Surrogate-model predictions

Im-3m Mo(111) on P-3m1 PdTe2(0001) by ML-estimated r2SCAN+rVV10 → work of separation 2.68 J/m2
cubic LaRh₂(111) deposited on hexagonal GaN(0001)B by ML-estimated r2SCAN+rVV10 (remark: this method failed a lab check: work of separation) → work of separation 3.6 J/m2
tetragonal MgF₂(101) deposited on monoclinic Te₂O₅(001) by ML-estimated r2SCAN+rVV10 → work of separation 0.98 J/m2
orthorhombic Pd₃Te₂(021) deposited on orthorhombic CrB(021) by ML-estimated r2SCAN+rVV10 → work of separation 3.15 J/m2
Pnma Ni3B(010) on I-4 Ni3P(101) by ML-estimated r2SCAN+rVV10 → work of separation 4.44 J/m2
monoclinic NbTe₂(101̄) deposited on rhombohedral SrSn₂As₂(0001) by ML-estimated r2SCAN+rVV10 → work of separation 0.31 J/m2
trigonal Co₂AlSi₂(0001) deposited on cubic PbTe(100) by ML-estimated r2SCAN+rVV10 (remark: this method failed a lab check: work of separation) → work of separation 0.84 J/m2
Fm-3m SrO(100) on P-421m BaSe3(001) by ML-estimated r2SCAN+rVV10 → work of separation 0.41 J/m2
RuAl(110) on Nb-ended NbB2(0001) (aluminium diboride structure) by ML-estimated r2SCAN+rVV10 (remark: this method has passed no lab check, and failed one on pairs that react) → work of separation 5.2 J/m2
Pm-3m BaMoO3(110) on I-42d CuAlSe2(101) by ML-estimated r2SCAN+rVV10 (remark: this method failed a lab check: work of separation) → work of separation 0.86 J/m2
P63/mmc Dy(0001) on Pnma MoGe2(001) by ML-estimated r2SCAN+rVV10 → work of separation 3.65 J/m2
tetragonal Sr₂Nb₅O₉(001) deposited on tetragonal BaSrTi₂O₆(110) [perovskite (100)] by ML-estimated r2SCAN+rVV10 (remark: this method failed a lab check: work of separation) → work of separation 3.35 J/m2
cubic Na(110) deposited on trigonal CaMg₂Bi₂(101̄1) by ML-estimated r2SCAN+rVV10 (remark: this method failed a lab check: work of separation) → work of separation 0.42 J/m2
orthorhombic GaO₂H(100) deposited on cubic GeTe(100) by ML-estimated r2SCAN+rVV10 → work of separation 0.26 J/m2
orthorhombic Ta₅B₆(010) deposited on tetragonal Dy₂O₂Te(103) by ML-estimated r2SCAN+rVV10 (remark: this method failed a lab check: work of separation) → work of separation 1.62 J/m2
orthorhombic LaYO₃(100) deposited on orthorhombic Zn₂SnO₄(010) [spinel (110)] by ML-estimated r2SCAN+rVV10 → work of separation 2.04 J/m2
tetragonal MnPt(110) deposited on hexagonal TaB₂(0001) by ML-estimated r2SCAN+rVV10 → work of separation 4.68 J/m2
tetragonal Zn₃P₂(100) deposited on cubic KMgF₃(100) by ML-estimated r2SCAN+rVV10 → work of separation 0.49 J/m2
hexagonal Sm(0001) deposited on cubic InAs(110) by ML-estimated r2SCAN+rVV10 (remark: this method failed a lab check: work of separation) → work of separation 1.89 J/m2
cubic Pd₃Sn(111) deposited on cubic BaNbO₃(100) by ML-estimated r2SCAN+rVV10 → work of separation 1.58 J/m2
Fm-3m K2O(111) on F-43m AlP(111)B by ML-estimated r2SCAN+rVV10 → work of separation 0.46 J/m2
cubic LiTl(100) deposited on cubic Pt(100) by ML-estimated r2SCAN+rVV10 → work of separation 3.54 J/m2
Pnma LaGaO3(110) on P63/mmc MoS2(0001) by ML-estimated r2SCAN+rVV10 → work of separation 0.37 J/m2
tetragonal V₃B₂(100) deposited on tetragonal NbIr(101) by ML-estimated r2SCAN+rVV10 → work of separation 4.87 J/m2